Estimates, from a fitted model

For each compound: ML-estimated lattice constant a [Å]; ML-estimated average atomic volume [Å³]; ML-estimated thermal conductivity [W/(m K)]; ML-estimated melting point [K]
rubidium sodium chromium oxide (RbNaCrO4) (P6_3) is 6.08, 16.85, 1.7, 994
P-3m1 Ca0.3Eu0.7Zn2As2 is 4.23, 22.0, 2.3, 1474
R-3m Sb1.9Sn0.1Te3 is 4.26, 31.9, 1.0, 837
praseodymium magnesium silicide (Pr2MgSi2) (P4/mbm) is 7.4, 23.8, 8, 1721
zirconium tin telluride (Zr0.9Sn0.1Te4) (P4/mcc) is 6.8, 31.1, 1.0, 1238
calcium thallium bismuth sulfide (CaTlBi3S6) (P31c) is 6.25, 25.9, 0.60, 1094
P4/nmm TmAuAs2 is 3.91, 19.63, 14, 1298
barium copper ruthenium oxide (BaCu3Ru4O12) (Im-3) is 7.1, 10.66, 5.4, 1509